Surrogate-model predictions

| Formula | Space group | System | Theory | Remark | Result |
|---|---|---|---|---|---|
| monoclinic HfO<sub>2</sub> | - | defect pair of the Mn interstitial and a Cd substitutional on Hf (Mn<sub>i</sub>–Cd<sub>Hf</sub>) | ML-HSE06 | shallow levels aren't counted | (3-/2-) charge transition level below the CBM 0.74 eV |
| rutile GeO<sub>2</sub> | P4<sub>2</sub>/mnm | defect pair of the Ge vacancy and a Ba substitutional on Ge (V<sub>Ge</sub>–Ba<sub>Ge</sub>) | ML-predicted HSE06 | - | binding energy E<sub>b</sub> for neutral pair from neutral constituents (positive if bound) 3.56 eV |
| monoclinic Ga<sub>2</sub>O<sub>3</sub> | - | defect pair of the F interstitial and a Zn substitutional on Ga (F<sub>i</sub>–Zn<sub>Ga</sub>) | surrogate HSE06 | - | binding energy E<sub>b</sub> for Zn<sub>Ga</sub><sup>0</sup> + F<sub>i</sub><sup>0</sup> → (Zn<sub>Ga</sub>-F<sub>i</sub>)<sup>0</sup> (positive if bound) 0.66 eV |
| wurtzite GaN | - | defect pair of a Ta substitutional on Ga and a Cl substitutional on N (Ta<sub>Ga</sub>–Cl<sub>N</sub>) | surrogate HSE06 | shallow levels aren't counted | (0/+) charge transition level above the VBM 3 eV |
| Si2N2O | Cmc21 | Mg on Si's site next to P on O's site | ML-estimated HSE06 | shallow levels aren't counted | (0/+) charge transition level above the VBM 2.17 eV |
| diamond-cubic Si | Fd-3m | diffusion of the As<sub>Si</sub>-V<sub>Si</sub> complex, charge state +2 | ML-estimated HSE06 | - | migration barrier 1.59 eV |
| rutile SnO<sub>2</sub> | P4<sub>2</sub>/mnm | Ge hopping between interstitial positions, charge state +2 | estimated HSE06 | - | migration barrier 0.97 eV |
| α-Al<sub>2</sub>O<sub>3</sub> | R-3c | defect pair of a Ta substitutional on Al and a C substitutional on O (Ta<sub>Al</sub>–C<sub>O</sub>) | ML-estimated HSE06 | - | binding energy E<sub>b</sub> for C<sub>O</sub><sup>-</sup> + Ta<sub>Al</sub><sup>2+</sup> → (C<sub>O</sub>-Ta<sub>Al</sub>)<sup>+</sup> (positive if bound) 2.26 eV |